formula	space group	method	energy of the lowest non-ferromagnetic order relative to the ferromagnetic state [meV per magnetic atom]
Cr₄In₁₂Co₂Ge	Im3̄	ML-r2SCAN	-52